Estimates, from a fitted model

# ML-estimated band gap [electron-volts]; ML-estimated Young's modulus [GPa]
O₀.₃S₀.₇: 2.9 15.9
TaCu₃Se₃.₆Pt₀.₄: 1.9 61
Rh₃Fe₅S₁₂: 0.39 104
Nd₂MoS₆: 1.5 75
Pb₀.₁₇Cd₀.₈₃I₂: 2.9 21.4
PdSO: 1.3 57
Ag₂MnGeO₄: 2.0 55
KLi₂BiF₆: 4.9 60
AgFeO6W: 1.5 107
Al2SiAg2S6: 3.4 54
AsHNa₄: 1.8 37.8
BiTe₂SbO₈: 3.3 84
Cs₂La₂CO₂: 1.5 47.0
VHgCl6: 2.1 21.0
NaNdAl₄Se₈ (No. 70): 2.7 46.7
Ba₂MoO₅: 3.5 88
Mg₀.₀₉Fe₀.₉₁O: 1.7 148
Ge₀.₉₇Si₀.₀₃O₂: 4.9 108
ScTl0.5Rb0.5S2: 2.0 78
Gd₂W₂O₇: 0.9 198
Ca0.96Sr0.04ZnSO: 4.0 91
LaI₀.₅₈H₂.₃₂: 2.7 73
YAlH₃Br₃ (No. 61): 4.8 26.0
BaNb₂P₂S₁₁: 1.9 35.6